# A fitted model's guesses for real and hypothetical materials (not calculations)

[ML-DFT (r2SCAN)] ScRh2Si [#63]: predicted electronic band gap = 0.00 eV
[ML-r2SCAN+rVV10] MgSiO2(TeO3) [#2]: predicted electronic band gap = 4.16 eV
[ML-r2SCAN+rVV10] Na2ZrAl5Si2 [#166]: predicted electronic band gap = 0.00 eV
[ML-DFT (r2SCAN)] Ba5Sb4 [#64]: predicted electronic band gap = 0.53 eV
[ML-r2SCAN+rVV10] NCl2F [#8]: predicted electronic band gap = 3.94 eV
[ML-r2SCAN+rVV10] Hf2Ti3MnSn2Pd2 [R3m]: predicted electronic band gap = 0.00 eV
[ML-DFT (r2SCAN)] Na3IrV2Se6 [C2/m]: predicted electronic band gap = 0.13 eV
[ML-DFT (r2SCAN)] Na6InF12 [#148]: predicted electronic band gap = 0.90 eV
[ML-DFT (r2SCAN)] Mg8Pd2Ag [#12]: predicted electronic band gap = 0.00 eV
[ML-DFT (r2SCAN)] V3Mo3Ru2Au3 [I4/mmm]: predicted electronic band gap = 0.00 eV
[ML-DFT (r2SCAN)] Au3InGaSb [Pm-3m]: predicted electronic band gap = 0.00 eV
[ML-DFT (r2SCAN)] Y2MgNi [#162]: predicted electronic band gap = 0.00 eV
[ML-DFT (r2SCAN)] TiGeO4 [#63]: predicted electronic band gap = 2.20 eV
[ML-r2SCAN+U] CeRhO3 [#19]: predicted electronic band gap = 0.53 eV
[ML-r2SCAN+rVV10] RaTl2GeS6 [#1]: predicted electronic band gap = 1.68 eV
[ML-DFT (r2SCAN)] Ca7Th2Zn17Sn7Au7 [#164]: predicted electronic band gap = 0.00 eV
[ML-r2SCAN+rVV10] C16H20N2O2 [P1]: predicted electronic band gap = 3.39 eV
[ML-DFT (r2SCAN)] AgMnF6 [P-31c]: predicted electronic band gap = 0.31 eV
[ML-r2SCAN+rVV10] Cs2Na3CeHo2TeS9 [#11] (remark: 4f levels left out): predicted electronic band gap = 0.40 eV
[ML-DFT (r2SCAN)] Ba8AuZn2 [#12]: predicted electronic band gap = 0.00 eV
[ML-DFT (r2SCAN)] Ga15Te25Pt23 [#2]: predicted electronic band gap = 0.00 eV
[ML-DFT (r2SCAN)] Sc2InCl [#166]: predicted electronic band gap = 0.00 eV
[ML-DFT (r2SCAN)] SrTiFN3 [P-6m2]: predicted electronic band gap = 0.04 eV
[ML-DFT (r2SCAN)] Sr2AlRhO6 [#194]: predicted electronic band gap = 0.00 eV